Machine-learned estimates follow: all values approximate what the named method would give, and none is a calculation or measurement. Some random noise has been added.

We consider As at a site normally held by Ge at the interface between Cr and Ge(001) (remark: an idealized interface), for which the surrogate r2SCAN interface segregation energy (lowest-energy interface site minus semiconductor bulk site) is about -1.09 eV.
According to surrogate r2SCAN, the interface segregation energy (referenced to the dopant inside the semiconductor, negative if the best interface site attracts it) for interstitial Fe located at the Si(001)/ScIn3 boundary (remark: an idealized interface) equals -1.9 eV.
The value we adopt for the surrogate r2SCAN interface segregation energy of interstitial Fe at the buried interface of RhO2-covered Ge(111) (remark: an idealized interface) is -1.7 eV.
If surrogate r2SCAN is used for Zn at a site normally held by Si at the TaRu (relaxed from COD 1523017)/SiGe(001) interface (remark: an idealized interface), the resulting bulk-to-interface segregation energy is about -1.3 eV.
Q: What is the surrogate r2SCAN segregation energy for the vanadium interstitial where Pt2Si (ThH2 type) meets Si(110) (remark: an idealized interface)? A: -1.2 eV.
For interstitial C at the SiGe(110) face beneath a layer of Hf2Cu (remark: an idealized interface), surrogate r2SCAN gives the minimum segregation energy (interface minus semiconductor interior, at the most favourable site) as -3.2 eV.
Here the interface segregation energy (lowest-energy interface site minus semiconductor bulk site) for the Ca/Si(110) interface with an extra Cl atom between lattice sites (remark: an idealized interface) is given by surrogate r2SCAN as -6.23 eV.
The surrogate r2SCAN data give the best-site segregation energy (interface minus semiconductor interior) for a single Na interstitial at the interface between RhBi and Si(001) (remark: an idealized interface) as -2.68 eV.
When the TiC (rock salt)/Ge(111) interface with Ga occupying one Ge site (remark: an idealized interface) is treated with surrogate r2SCAN, the segregation energy (final minus initial energy as the dopant leaves the semiconductor interior for the best interface site) is about -0.33 eV.
Modelling the amorphous Ga0.7La0.3O1.5/Si(001) interface with an interstitial H atom (remark: an idealized interface; a learned potential made the glass) with surrogate r2SCAN, one finds that the segregation energy (minimum dopant energy over interface sites minus its energy within the semiconductor) is -1.3 eV.
The best-site segregation energy that surrogate r2SCAN assigns to Be substituting for Si at the plane of contact between YGa6 and Si(001) (remark: an idealized interface) is about -1.87 eV.
The surrogate r2SCAN result for the segregation energy (minimum dopant energy over interface sites minus its energy within the semiconductor) of the Pt/Si(110) heterointerface hosting the Ga-on-Si substitution (remark: an idealized interface) is -1.1 eV.
Our surrogate r2SCAN estimate of the segregation energy (negative when the best interface site is more stable than a site inside the semiconductor) for the Ru (hcp)/Ge(001) interface with the Pd_i defect (remark: an idealized interface) is -1.9 eV.
